hexagonal CeBeDy₃S₇ (space group P6₃) | ML-r2SCAN and HSE06 | static permittivity 16.6
monoclinic Cu₂CrRb₂GeSe₆ (space group C2/c) | ML-r2SCANh | static permittivity 9.5